formula; symmetry; theory; formation energy from the elements [eV per atom]
monoclinic AgBi(IO3)4; #14; ML-r²SCAN+rVV10; -0.56